Machine-learning estimates, not calculations

4H-SiC (P6$_{3}$mc), interstitial Ti ($\mathrm{Ti_{i}}$) diffusion, neutral by ML-estimated HSE06 → migration barrier 2.67 eV
cuprite Cu$_{2}$O (Pn$\bar{3}$m), interstitial Ag ($\mathrm{Ag_{i}}$) diffusion, +1 charge state by estimated r2SCAN → migration barrier 0.27 eV
AlN, interstitial vanadium diffusion, neutral by ML-estimated HSE06 → migration barrier 1.93 eV
MgO, diffusion of Mg-site Ge via Mg vacancies, -2 charge state by ML-predicted r2SCAN → migration barrier 2.18 eV
orthorhombic Si$_{2}$N$_{2}$O (Cmc2$_{1}$), interstitial Au ($\mathrm{Au_{i}}$) diffusion, neutral by ML-predicted r2SCAN → migration barrier 0.53 eV
LiTaO3 (R3c), Ni migration by the interstitial mechanism, rhombohedral, charge +1 by surrogate r2SCAN → migration barrier 1.17 eV
ZnTe (F-43m), Ta migration by the interstitial mechanism, zinc-blende, charge +5 by ML-r2SCAN → migration barrier 1.97 eV
NiSi (Pnma), W migration by the vacancy mechanism, orthorhombic, on Si's site, paired with a vacancy of Si by ML-predicted r2SCAN → migration barrier 1.81 eV